crystal & space group & system & functional & remark & result \\
\hline
La5Zn2N2 & Ima2 & (100) surface & ML-RPBE & - & E$_{ads}$(N) from RPBE -1.64 eV \\
cubic Sr$_3$La$_6$Zn$_2$Ga & #215 & - & ML-r2SCAN meta-GGA & - & room-temperature resistivity 176 μΩ·cm \\
amorphous Ge51P18Te16Se15 & - & - & ML-r2SCAN with HSE06's shift & a learned potential made the glass; this method failed a lab check & estimated optical gap E$_{opt}$ from Tauc extrapolation 0.40 eV \\
PrNd7O16 & P21/c & - & ML-r2SCAN meta-GGA & - & static dielectric constant 15.6 \\
rhombohedral Ca$_2$PI(10$\bar{1}$4)/tetragonal SnO$_2$(110) heterostructure & - & - & ML-r2SCAN+rVV10 with HSE06 band edges & - & valence band offset (Ca$_2$PI relative to SnO$_2$) 2.82 eV \\
triclinic NiFe$_2$V$_4$Cs$_7$N$_7$Br$_6$I$_8$(001) surface & #1 & - & ML-r2SCAN+rVV10 & - & E$_{surf}$ 0.17 J m⁻² \\
monoclinic V$_6$SbTe$_2$Cl$_3$ & #12 & - & ML-HSE06 hybrid DFT & - & estimated VBM–CBM gap 1.25 eV \\
Y2V2Ge2C & I4/mmm & - & ML-r2SCAN meta-GGA & - & room-temperature resistivity 71 μΩ·cm \\
bilayer of HfSe$_3$ & - & - & ML-r2SCAN+rVV10 & this method failed a lab check & separation work 0.339 J m⁻² \\
non-crystalline Hf$_{0.52}$Al$_{0.48}$O$_{0.862}$N$_{0.599}$ & - & - & ML-r2SCAN+rVV10 & a learned potential made the glass & formation energy -2.64 eV/atom \\
tetragonal LuCoSb$_2$(101) surface & #129 & - & ML-RPBE & - & E$_{ads}$(H) from RPBE -0.36 eV \\
a-Fe$_{60}$Co$_{17}$Mo$_{12}$Ga$_{11}$ & - & - & ML-r2SCAN meta-GGA & a learned potential made the glass & mass density (ρ) 8.29 g/cc \\
trigonal CaLa$_4$Si$_3$O$_{13}$ & #147 & - & ML-r2SCAN+U & - & high-frequency relative permittivity 3.60 \\
monoclinic Cu$_2$GaO$_3$ & #14 & - & ML-r2SCAN+U+rVV10, with HSE06's ε∞ & - & static dielectric constant 12.1 \\
non-crystalline Ga$_{0.74}$Al$_{0.21}$B$_{0.05}$O$_{1.206}$N$_{0.196}$ & - & - & ML-r2SCAN meta-GGA & a learned potential made the glass & static relative permittivity ε$_r$ 10.7 \\
monoclinic LaSc(BO$_3$)$_2$(001) surface & #5 & from the bulk band edges & ML-HSE06 hybrid DFT & - & IP 6.15 eV \\
Al(111) on InTaO4(010) (wolframite structure) & - & - & ML-r2SCAN+rVV10 with HSE06 band edges & - & electron Schottky barrier 1.09 eV \\
rhombohedral Hf$_{12}$PtC$_8$Bi$_8$(0001) surface & #166 & - & ML-r2SCAN meta-GGA & - & work function 4.11 eV \\
orthorhombic Cu$_3$Sn(100)/hexagonal BN(0001) Schottky contact & - & - & ML-r2SCAN+rVV10 with HSE06 band edges & this method failed a lab check & electron Schottky barrier 3.16 eV \\
triclinic V$_5$W(PO$_4$)$_6$ & #1 & - & ML-r2SCAN+U & - & shear modulus G 55 GPa \\
tetragonal RaMg$_2$RuH$_8$ & #131 & - & ML-r2SCAN meta-GGA & - & effective mass of electrons 0.63 m_e \\
ordered Rb0.25K0.75TlBr2 & R-3m & temperature: 300 & ML-r2SCAN+rVV10 & - & average lattice thermal conductivity κ$_L$ at room temperature without isotope scattering (Boltzmann transport equation, r2SCAN) 0.42 W/m·K \\
Hf5Si3 on BP(001) & - & - & ML-r2SCAN meta-GGA & - & interfacial energy σ 1.12 J m⁻² \\
monoclinic Zn$_2$GeN$_2$ & #7 & - & ML-r2SCAN meta-GGA & - & plasma frequency 2.01 eV \\
fcc copper & - & Zr as a dilute alloying solute & ML-r2SCAN meta-GGA & - & enthalpy of solution from the pure element 0.72 eV \\
triclinic Ni$_2$ZrO$_4$ & #1 & Zr vacancy migration, ion charge: 3, path: the easiest & ML-HSE06 on a learned potential's paths & - & E$_m$ 2.49 eV \\
non-crystalline 29Nb$_2$O$_5$-47.7BaO-23.2SiO$_2$ (mol%) & - & - & ML-r2SCAN+rVV10 & a learned potential made the glass & formation energy -3.11 eV/atom \\
MoB contact on Ge(110) & - & - & ML-r2SCAN with HSE06 band edges & this method failed a lab check & electron Schottky barrier 0.49 eV \\
Li5ErO4 & P2/c & - & ML-r2SCAN meta-GGA & - & shear modulus G 64 GPa \\
orthorhombic Er$_2$HfCu$_3$AsS$_9$ & #62 & - & ML-r2SCAN meta-GGA & - & hole mass 1.31 m_e \\
Pb(001)/β-YF3-type YF$_3$(001) & - & - & ML-r2SCAN+rVV10 with HSE06 band edges & - & electron Schottky barrier 4.23 eV \\
BaSi contact on Ge(111) & - & - & ML-r2SCAN meta-GGA & - & interfacial energy σ -0.21 J m⁻² \\